Estimates from a network trained on simulations for known or invented materials (not first-principles results):

At the ML-r²SCAN level, a stack with a mixed oxide of tin (75%) and bismuth (25%) between amorphous SiO2 and amorphous HfO2 (remark: a learned potential made the glass; this method failed a lab check; the HfO2 is largely crystalline) shows a threshold shift of -0.212 V.

According to ML-r²SCAN, a-SiO2/(Al,Yb)Ox/a-HfO2 (interlayer with Al:Yb = 50:50 and 3.6×10¹⁴ cations cm⁻²) (remark: a learned potential made the glass; this method failed a lab check; the HfO2 is largely crystalline) has a threshold shift of -0.084 V.

According to ML-r²SCAN, a-SiO2/(Ge,Tm)Ox/a-HfO2 (interlayer with Ge:Tm = 50:50 and 10.9×10¹⁴ cations cm⁻²) (remark: a learned potential made the glass; this method failed a lab check; the HfO2 is largely crystalline) has a threshold shift of -0.130 V.

At the ML-r²SCAN level, a stack with a mixed oxide of europium (75%) and lanthanum (25%) between amorphous SiO2 and amorphous HfO2 (remark: a learned potential made the glass; this method failed a lab check; the HfO2 is largely crystalline) shows a threshold shift of -0.465 V.